compound	symmetry	method	bare plasma frequency ωpl [eV]
HfAu6Pd5	Cmmm, No. 65	ML-DFT (r2SCAN)	4.44
Ba3SnNi8	R3m, No. 160	ML-DFT (r2SCAN)	2.04
Ca2RuSi2	Immm, No. 71	ML-DFT (r2SCAN)	3.50
HfGe2 (hafnium digermanide)	I4/mmm, No. 139	ML-DFT (r2SCAN)	6.42